La4Ti3O12(0001)/SnO2(100) stack, coincidence cell 3; ML-r2SCAN+rVV10 with HSE06 band edges; ΔEv (La4Ti3O12 relative to SnO2): 2.06 eV
glassy GaGeSe (atomic ratio Ga:Ge:Se = 41:18:41); an ML model of a learned potential; mass per unit volume: 4.69 g/cm³
triclinic Ca4Hf3SnSe8O4 in P-1; ML-r2SCAN; total (electronic + ionic) dielectric constant: 22.5
GaSb(110)/trigonal Si3N4(10-10) stack, coincidence cell 2; ML-r2SCAN+rVV10 with HSE06 band edges; ΔEv (GaSb relative to Si3N4): 2.05 eV
orthorhombic Y3Ga9Co2Ni8 in Immm; ML-r2SCAN, quasi-harmonic to first order; r2SCAN-calculated average linear thermal expansivity at T = 300 K: 12.6 ×10⁻⁶ K⁻¹
fcc elemental rhodium, Os in dilute solid solution; ML-r2SCAN; solution energy E_sol (elemental solute reference): 0.20 eV
triclinic C2H4K2N2O5 in P1; ML-HSE06; estimated band-gap energy: 4.53 eV
rhombohedral KMg3(GeO3)4 in R32; ML-r2SCAN+U; estimated band-gap energy: 0.07 eV
tetragonal Zr12UB2P5N2 in I4mm, (001) surface plane; ML-r2SCAN; vacuum work function: 3.11 eV
orthorhombic Cs2Al2O(OH)6 in Aea2; ML-HSE06; estimated band-gap energy: 6.30 eV
SnTeS in P21/c, interstitial H; an ML model of the study of a defect (r2SCAN+rVV10, against HSE06's band edges) (remark: further charges may be stable); defect formation energy at mid-gap under the most favorable growth conditions: 1.14 eV
Mg(10-10) contact to 1L-GeS; ML-r2SCAN+rVV10; unrelaxed work of separation W_sep: 0.78 J/m2
crystalline TiZrC2/a-HfO2 stack; ML-r2SCAN (remark: a learned potential made the glass; this method failed a lab check); WF_eff: 4.69 eV
triclinic Cs2InAg6Te2AsSe5 in P-1; ML-HSE06; estimated band-gap energy: 1.52 eV
SrH2(100) covered by ScSe(100), coincidence cell 2; ML-r2SCAN+rVV10 with HSE06 band edges (remark: this method failed a lab check); Schottky barrier height for electrons: 1.02 eV
PbSnO3/BiLuO3 on BaSnO3(001); an ML model of a dielectric-dependent hybrid+SOC (remark: this method failed a lab check); ΔEc (BiLuO3 relative to PbSnO3): 1.14 eV
monoclinic Na5RhTi2Se8 in C2/m, (131) surface plane, from the bulk band edges; ML-HSE06; valence band maximum below the vacuum level: 5.16 eV
amorphous Sb15Ge13Te72; ML-r2SCAN+rVV10 (remark: a learned potential made the glass); density (d): 5.67 g/cm³
MgSe1−xTex (x = 0.9375)/HgxCd1−xTe (x = 0.1875) heterojunction grown on CdTe(110); ML-HSE06+SOC (remark: this method failed a lab check); ΔEv (MgSe0.0625Te0.9375 relative to Hg0.1875Cd0.8125Te): -0.77 eV
P-3m1 PtTe2(0001) on P-3m1 SrMg2As2(10-11); ML-r2SCAN+rVV10 with HSE06 band edges (remark: this method failed a lab check); Schottky barrier height for electrons: 1.58 eV
YMnSi in P4/nmm; ML-r2SCAN; electrical resistivity at 300 K: 100 μΩ-cm
monoclinic Pd3SnO8 in C2/m, (10-1) surface plane; ML-r2SCAN; specific surface energy: 1.14 J/m2
Al(110) contact to 1L-MoSi2N4; ML-r2SCAN+rVV10 with HSE06 band edges (remark: this method failed a lab check); Schottky barrier height for electrons: 0.23 eV
rhombohedral ordered Y2Zr1.875Hf0.125O7 in R-3m; ML-HSE06; estimated band-gap energy: 4.42 eV
ferroelectric orthorhombic ZrO2(110) covered by LaSn3(111), coincidence cell 2; ML-r2SCAN+rVV10 with HSE06 band edges (remark: this method failed a lab check); Schottky barrier height for electrons: 1.44 eV
ZnCoP2O7 in P-1; ML-r2SCAN+U (remark: without LO-TO splitting); highest optical phonon frequency at Γ: 1182 cm^-1
triclinic Y2AlZr in P-1; ML-r2SCAN; shear modulus of elasticity: 34.1 GPa
Ga2AsP(001)/PtPb4 interface; ML-r2SCAN with HSE06 band edges (remark: this method failed a lab check); Schottky barrier height for electrons: 1.28 eV
rhombohedral beryllium dichloride in R3m; ML-HSE06; high-frequency dielectric constant: 2.81
monoclinic MnIn(AsO4)2 in C2; ML-HSE06; E_form: -1.47 eV atom⁻¹
tetragonal HfNi9Ga2 in I4/mcm; ML-r2SCAN; intraband plasma frequency: 2.81 eV
triclinic PbAsO3 in P-1, (001) surface plane, from the bulk band edges; ML-r2SCAN; valence band maximum below the vacuum level: 5.99 eV